Within ML-DFT (r2SCAN), amorphous Zr77Pd23 (remark: a learned potential made the glass) is found to have a mean number of nearest neighbours of 12.4.

Within ML-r2SCAN+rVV10, RbKSb2S4 [C2, monoclinic] is found to have a valence-band separation Ev1 − Ev2 of 0.486 eV.

YRuRh2 [Fm-3m, cubic] was studied in ML-DFT (r2SCAN), where its product of resistivity and mean free path equals 9.5 ×10⁻¹⁶ Ω m².

SrSn(AsO4)2 [C2/m, monoclinic] was studied in ML-DFT (r2SCAN), where its elastic stiffness constant C66 equals 39.3 GPa.

Within ML-DFT (r2SCAN), La4Zn2Ga2Ni2Au [P1] is found to have a resistivity–mean free path product along the best axis of 19.9 ×10⁻¹⁶ Ω m².

Ti10Sn6Bi [P-31c, trigonal] was studied in ML-DFT (r2SCAN), where its E_coh equals 4.43 eV/atom.

Within ML-DFT (r2SCAN), Ba9Ti6Al5Fe6Cu13 [C2/m] is found to have a width of the photon-energy range with hyperbolic dispersion of 0.000 eV.

Within ML-DFT (r2SCAN), Hf4Nb5Ir [P4/mmm] is found to have a density of states at the Fermi energy including spin-orbit interaction of 1.22 per eV per atom.